According to ML-r²SCAN, a-SiO2/a-HfO2 (oxide layer: 75% Be + 25% Tb) (remark: a learned potential made the glass; this method failed a lab check; the HfO2 is largely crystalline) has a Vth change of -0.09 V.
At the ML-r²SCAN level, a-SiO2/a-HfO2 (oxide layer: 50% Ca + 50% Zr) (remark: a learned potential made the glass; this method failed a lab check; the HfO2 is largely crystalline) shows a Vth change of -0.49 V.
According to ML-r²SCAN, amorphous SiO2/HfO2 with an oxide layer of 50% Ba and 50% W (remark: a learned potential made the glass; this method failed a lab check; the HfO2 is largely crystalline) has a Vth change of -0.82 V.
At the ML-r²SCAN level, a-SiO2/a-HfO2 (oxide layer: 75% Be + 25% Mo) (remark: a learned potential made the glass; this method failed a lab check; the HfO2 is largely crystalline) shows a Vth change of 0.08 V.
According to ML-r²SCAN, a-SiO2/a-HfO2 (oxide layer: 75% Ge + 25% Ti) (remark: a learned potential made the glass; this method failed a lab check; the HfO2 is largely crystalline) has a Vth change of -0.07 V.
According to ML-r²SCAN, a-SiO2/a-HfO2 (oxide layer: 75% Dy + 25% Tl) (remark: a learned potential made the glass; this method failed a lab check; the HfO2 is largely crystalline) has a Vth change of -0.59 V.
According to ML-r²SCAN, a-SiO2/a-HfO2 (oxide layer: 50% Ga + 50% Nd) (remark: a learned potential made the glass; this method failed a lab check; the HfO2 is largely crystalline) has a Vth change of -0.31 V.
At the ML-r²SCAN level, a-SiO2/a-HfO2 (oxide layer: 50% In + 50% B) (remark: a learned potential made the glass; this method failed a lab check; the HfO2 is largely crystalline) shows a Vth change of -0.12 V.
According to ML-r²SCAN, a-SiO2/a-HfO2 (oxide layer: 50% Cs + 50% Sc) (remark: a learned potential made the glass; this method failed a lab check; the HfO2 is largely crystalline) has a Vth change of -1.09 V.
According to ML-r²SCAN, amorphous SiO2/HfO2 with an oxide layer of 75% Tc and 25% Mg (remark: a learned potential made the glass; this method failed a lab check; the HfO2 is largely crystalline) has a Vth change of -0.26 V.
At the ML-r²SCAN level, an amorphous SiO2/HfO2 gate stack with SmO_x dipole layer (remark: a learned potential made the glass; this method failed a lab check; the HfO2 is largely crystalline) shows a Vth change of -0.49 V.
At the ML-r²SCAN level, an amorphous SiO2/HfO2 gate stack with CsO_x dipole layer (remark: a learned potential made the glass; this method failed a lab check; the HfO2 is largely crystalline) shows a Vth change of -2.19 V.